# Approximate values from a learned model for known or invented materials

TcCa<sub>15</sub>O<sub>16</sub> [Cmcm, no. 63] / ML-HSE06 / predicted VBM–CBM gap: 2.55 eV
UKGeO<sub>5</sub> [C2/c, no. 15] / ML-HSE06 / predicted VBM–CBM gap: 3.92 eV
MgP4Te [Pc], (010) surface / ML-r2SCAN+rVV10 / surface energy γ: 0.55 J/m^2
Ga<sub>2</sub>CuFrO<sub>8</sub> [P-3, no. 147] / ML-r2SCAN+U / G: 25.8 GPa
Pt<sub>2</sub>RbS<sub>3</sub> [R-3m, no. 166] / ML-DD-r2SCANH with spin-orbit coupling / predicted VBM–CBM gap: 2.34 eV
Ba3CaS4 [Cmmm], at 300 K / ML-r2SCAN+rVV10 / isotopically pure lattice thermal conductivity: 3.8 W/(m K)
C<sub>8</sub>H<sub>10</sub>NdClSr<sub>5</sub>O<sub>2</sub>S<sub>2</sub> [P2<sub>1</sub>, no. 4] / ML-r2SCAN+rVV10 / electron band mass: 2.58 m_e
IrAlCdS<sub>4</sub> [Imma, no. 74], temperature: 300 / ML-r2SCAN / κ<sub>L</sub> (avg., isotopically pure, 300 K, r2SCAN-BTE): 11.5 W/(m K)
Cu4MgZnSn2S8 [P-42m] / ML-r2SCAN / bulk modulus: 74 GPa
K<sub>2</sub>BSO<sub>4</sub>F<sub>3</sub>(100) surface [P-1, no. 2] / ML-r2SCAN / E<sub>vac</sub> − E<sub>VBM</sub>: 6.63 eV
triclinic HfZrO<sub>4</sub>(110) [baddeleyite (110)] on top of monoclinic CaGa<sub>4</sub>O<sub>7</sub>(100) / ML-r2SCAN+rVV10 with HSE06 band edges / VBM of HfZrO<sub>4</sub> relative to CaGa<sub>4</sub>O<sub>7</sub>: -0.13 eV
Pt<sub>18</sub>Mo<sub>2</sub>InAl<sub>3</sub> [P2/m, no. 10] / ML-r2SCAN / ω<sub>p</sub>: 2.74 eV
VSr<sub>2</sub>O<sub>4</sub>F [P-1, no. 2] / ML-r2SCAN / electron band mass: 9.1 m_e
melt-quenched amorphous titanium zirconium hafnium oxide (Zr/(Ti+Zr+Hf) = 0.39, Hf/(Ti+Zr+Hf) = 0.18) / ML-r2SCAN+rVV10 (remark: a learned potential made the glass) / density (d): 5.64 g cm⁻³
AlMg<sub>4</sub>B<sub>10</sub>(10-11) surface [P6/mmm, no. 191] / ML-r2SCAN / surface energy γ: 2.06 J/m^2
tetragonal NbAs(103)/cubic AlAs(110) interface / ML-r2SCAN+rVV10 with HSE06 band edges (remark: this method failed a lab check) / Schottky barrier height for electrons: 0.87 eV
Mn in the W matrix (T = 550 K) / ML-r2SCAN / ΔG<sub>seg</sub> at grain boundaries: -0.66 eV
Hg<sub>2</sub>V<sub>4</sub>Al<sub>6</sub>Sb<sub>3</sub>AsO<sub>28</sub> [P-1, no. 2] / ML-r2SCAN / static ε<sub>r</sub>: 11.0
CuPtTi<sub>4</sub>La<sub>2</sub> [Amm2, no. 38] / ML-r2SCAN / formation energy: -0.26 eV per atom
CaNb2O3(PO4)2 [P42nm] / ML-r2SCAN / hole effective mass m<sub>p</sub>*: 3.23 m_e
1L antimonene on a TaC(100) electrode / ML-r2SCAN+rVV10 with HSE06 band edges (remark: this method failed a lab check) / Schottky barrier height for electrons: 0.45 eV
K2PdSe2 [Immm], (112) surface / ML-r2SCAN+rVV10 / E<sub>vac</sub> − E<sub>VBM</sub>: 4.14 eV
trigonal Sb<sub>2</sub>Te(0001)/monoclinic NiPS<sub>3</sub>(001) interface / ML-r2SCAN+rVV10 with HSE06 band edges (remark: this method failed a lab check) / Schottky barrier height for electrons: 0.80 eV
SrO-terminated cubic perovskite-structured SrTiO<sub>3</sub>(001) with a NiAl(110) overlayer / ML-r2SCAN+rVV10 (remark: this method failed a lab check) / work of separation: 1.01 J/m^2